Surrogate-model predictions (not simulated directly)

crystal	space group	theory	reflectance (450 nm) [%]
SrZnBi2Al	I-4m2	ML-DFT (r2SCAN)	53.5
Hf2TiC3 (hafnium titanium carbide)	P-3m1, no. 164	ML-DFT (r2SCAN)	41.1
RhFe6GaV2Ti6	R3m, no. 160	ML-DFT (r2SCAN)	53.9
Zr4Ru3Rh intermetallic	P4/mmm, no. 123	ML-DFT (r2SCAN)	45.2
Ba2CuNi intermetallic	P4/mmm, no. 123	ML-DFT (r2SCAN)	48.4
CaIrAu2Al4 intermetallic	R-3m, no. 166	ML-DFT (r2SCAN)	46.0
HoNi4P2 (holmium nickel phosphide)	P42/mnm, no. 136	ML-DFT (r2SCAN)	41.2
CrTi3ScLaS7	P3m1, no. 156	ML-DFT (r2SCAN)	28.8
AuSc2	I4/mcm	ML-DFT (r2SCAN)	43.7
Mg2Zr6N9 (magnesium zirconium nitride)	C2, no. 5	ML-DFT (r2SCAN)	30.5
ScPtCuAu intermetallic	I-4m2, no. 119	ML-DFT (r2SCAN)	52.9
Ti2Mn3Cu intermetallic	P63/mmc, no. 194	ML-DFT (r2SCAN)	53.0
ScCaSe4 (scandium calcium selenide)	C2/m, no. 12	ML-r2SCAN+rVV10	27.9
Rh2SnZn3Mg9Y2	Amm2, no. 38	ML-DFT (r2SCAN)	59.6
N3Ag2Zn9	Immm, no. 71	ML-DFT (r2SCAN)	41.3
Fe5Zn6Sc5Mg4Y2Sr3	P2/m, no. 10	ML-DFT (r2SCAN)	52.0